Machine-learning estimates, not calculations

Formula; Functional; Remark; Interface separation energy [J m-2]
P4₂/nmc ZrO₂(001)/Fd3̄m ZnAl₂S₄(100) junction; ML-estimated r²SCAN+rVV10; -; 0.76
I4/mmm Li₂CN₂(101)/Pmn2₁ Cu₂MgSiSe₄(010) junction; ML-estimated r²SCAN+rVV10; -; 0.3
I4̄ Ti₃Ge(110)/P4₂/mnm MnF₂(101) junction; ML-estimated r²SCAN+rVV10; this method failed a lab check: work of separation; 2.03
P3̄m1 PtSe₂(0001)/Cmcm SrSn(010) junction; ML-estimated r²SCAN+rVV10; -; 0.97
Pm3̄m TiRe(110)/F4̄3m InP(100) junction; ML-estimated r²SCAN+rVV10; this method failed a lab check: work of separation; 3.44
R3̄c GaF₃(101̄4)/P2/c MgWO₄(110) junction; ML-estimated r²SCAN+rVV10; -; 1.6
Fm-3m DyH2(110) on R-3m Ba2NF(10-14); ML-estimated r²SCAN+rVV10; this method failed a lab check: work of separation; 0.81
Fd3̄m LaNi₂(100)/Fm3̄m Au(110) junction; ML-estimated r²SCAN+rVV10; -; 3.08
Fm3̄m Ac(111)/P6₃/mcm Sc₅Si₃(0001) junction; ML-estimated r²SCAN+rVV10; -; 2
P4₂/mnm Bi₂MgO₆(100)/R3̄m CuAlO₂(112̄0) junction; ML-estimated r²SCAN+rVV10; -; 1.68
Fm3̄m Pt(100)/Pnma SrIn₂O₄(001) junction; ML-estimated r²SCAN+rVV10; this method failed a lab check: work of separation; 1.91
Pm3̄m Ba₃SnO(111)/P6₃/mmc AuSn(0001) junction; ML-estimated r²SCAN+rVV10; -; 2.16